{"compound": "Hf (0001) on an AlN (11−20) substrate", "method": "ML-r2SCAN+rVV10", "remark": "this method failed a lab check", "work of separation (WoS) [J/m²]": 2.72}
{"compound": "Pt (111) on a ZrO2-terminated BaZrO3 (001) substrate", "method": "ML-r2SCAN+rVV10", "remark": "this method failed a lab check", "work of separation (WoS) [J/m²]": 1.37}